Estimated by a model fitted to DFT

1. orthorhombic InS (101) deposited on orthorhombic LaYO3 (110): ML-estimated r2SCAN+rVV10 interfacial work of separation 1.4 J m-2
2. tetragonal WSi2 (001) deposited on orthorhombic SiSe2 (110): ML-estimated r2SCAN+rVV10 (remark: this method failed a lab check: work of separation) interfacial work of separation 0.4 J m-2